Estimates, from a fitted model

For each compound: ML-estimated band gap energy [eV]; ML-estimated Debye temperature θ_D [K]; ML-estimated fusion temperature [kelvins]
Ba5Al0.06In3.94Te4S7 is 2.16 180 1300
Ge5Sb3S is 0.68 230 730
Mg0.8Bi0.2 is 0.24 240 800
Ba3Co2SbO9 is 1.35 370 1700
RbSmZn2Se3S is 2.50 220 1400
CuV2Ca2O8 is 2.21 420 1600
CsCeSnS4 is 2.36 190 1300
K2.85Rb0.15Ta2AsS11 is 2.21 200 950
Ba6Ti6O13 is 0.69 380 2000
Ba4LiTa3S12 is 1.54 240 1500
Pb0.75Sn0.25SiN2 is 2.45 390 1500
PrAlSe2O is 2.53 280 1500
CdSiAsP is 1.97 310 1200
Na0.7Cs0.3ZnP is 1.60 300 1200
MgCdSi2As4 is 1.84 300 1200
CrSbTe3 is 0.08 180 990